ML-r2SCAN+rVV10 with HSE06 band edges predicts that 1L-Bi2Te3 on an As(0001) electrode (remark: this method failed a lab check) has an electron injection barrier of -0.6 eV.
ML-r2SCAN+rVV10 with HSE06 band edges predicts that 1L-phosphorene on a ZrSiS electrode (remark: this method failed a lab check) has an electron injection barrier of 0.8 eV.
ML-r2SCAN+rVV10 with HSE06 band edges gives 1L-PtSe2 on a Sn(101) electrode (remark: this method failed a lab check) an electron injection barrier of 0.7 eV.
ML-r2SCAN+rVV10 with HSE06 band edges gives monolayer SnSe2 on NiAl(110) (remark: this method failed a lab check) an electron injection barrier of 0.4 eV.
ML-r2SCAN+rVV10 with HSE06 band edges gives 1L-MoTe2 on a NbS2 electrode (remark: this method failed a lab check) an electron injection barrier of 1.4 eV.
ML-r2SCAN+rVV10 with HSE06 band edges gives 1L-α-In2Se3 (tetrahedral In down) on a PtTe electrode (remark: this method failed a lab check) an electron injection barrier of 0.8 eV.
ML-r2SCAN+rVV10 with HSE06 band edges gives 1L-MoSi2N4 on a TiSe2 electrode (remark: this method failed a lab check) an electron injection barrier of 1.8 eV.
ML-r2SCAN+rVV10 with HSE06 band edges predicts that 1L-GeS on a Zr(0001) electrode (remark: this method failed a lab check) has an electron injection barrier of 1.3 eV.
ML-r2SCAN+rVV10 with HSE06 band edges predicts that 1L-PtS2 on an AuIn2(111) electrode (remark: this method failed a lab check) has an electron injection barrier of 0.8 eV.
ML-r2SCAN+rVV10 with HSE06 band edges predicts that 1L-Bi2Se3 on a Cu(100) electrode (remark: this method failed a lab check) has an electron injection barrier of -0.8 eV.
ML-r2SCAN+rVV10 with HSE06 band edges predicts that monolayer PtTe2 on HfN(100) (remark: this method failed a lab check) has an electron injection barrier of 0.7 eV.
ML-r2SCAN+rVV10 with HSE06 band edges gives 1L-TiS3 on an As(0001) electrode (remark: this method failed a lab check) an electron injection barrier of 0.3 eV.
ML-r2SCAN+rVV10 with HSE06 band edges gives 1L-ZrSe2 on a Cu(110) electrode (remark: this method failed a lab check) an electron injection barrier of 0.2 eV.
ML-r2SCAN+rVV10 with HSE06 band edges gives 1L-WSi2N4 on a Td-WTe2 electrode (remark: this method failed a lab check) an electron injection barrier of 1.6 eV.
ML-r2SCAN+rVV10 with HSE06 band edges predicts that 1L-WSSe (S side down) on a Mo(111) electrode (remark: this method failed a lab check) has an electron injection barrier of 0.6 eV.
ML-r2SCAN+rVV10 with HSE06 band edges predicts that 1L-BiOBr on a RuAl(110) electrode (remark: this method failed a lab check) has an electron injection barrier of -0.4 eV.
ML-r2SCAN+rVV10 with HSE06 band edges predicts that 1L-SnSe2 on a Ru(10-10) electrode (remark: this method failed a lab check) has an electron injection barrier of 0.4 eV.
ML-r2SCAN+rVV10 with HSE06 band edges gives 1L-WSi2N4 on a HfN(100) electrode (remark: this method failed a lab check) an electron injection barrier of 0.0 eV.
ML-r2SCAN+rVV10 with HSE06 band edges gives 1L-Bi2Te3 on an Ag(100) electrode (remark: this method failed a lab check) an electron injection barrier of -0.8 eV.
ML-r2SCAN+rVV10 with HSE06 band edges gives 1L-ZrSe2 on a Mg(10-10) electrode (remark: this method failed a lab check) an electron injection barrier of 0.2 eV.
ML-r2SCAN+rVV10 with HSE06 band edges gives 1L-HfS2 on a RuAl(110) electrode (remark: this method failed a lab check) an electron injection barrier of 0.5 eV.
ML-r2SCAN+rVV10 with HSE06 band edges predicts that monolayer GeS on Ti2CCl2 (remark: this method failed a lab check) has an electron injection barrier of 1.6 eV.
ML-r2SCAN+rVV10 with HSE06 band edges predicts that monolayer WSSe (S side down) on Ni(111) (remark: this method failed a lab check) has an electron injection barrier of 0.7 eV.
ML-r2SCAN+rVV10 with HSE06 band edges gives monolayer antimonene on NbN(100) (remark: this method failed a lab check) an electron injection barrier of 0.5 eV.